# Properties predicted by machine learning for materials that may not exist

Q: What does ML-HSE06 on a learned potential's paths give for lithium vacancy (Vac(Li)) diffusion in B4 Li1 (Pnma, orthorhombic) (path: the easiest)?
A: The migration energy is 0.54 eV.

Q: What does ML-r²SCAN+rVV10 on a learned potential's paths give for iodine vacancy (Vac(I)) diffusion in I2 O3 Te1 Zn2 (Pccn, orthorhombic) (ion charge: -1, path: the easiest)?
A: The migration energy is 0.77 eV.

Q: What does ML-HSE06 on a learned potential's paths give for interstitial oxygen (O(i)) diffusion in pyrochlore samarium zirconate (ion charge: -2, path: the easiest)?
A: The migration energy is 1.77 eV.

Q: What does ML-r²SCAN+U on a learned potential's paths give for tungsten vacancy (Vac(W)) diffusion in Li3 Mn17 O40 W6 (C2/c, monoclinic) (ion charge: 2, path: the easiest)?
A: The migration energy is 2.67 eV.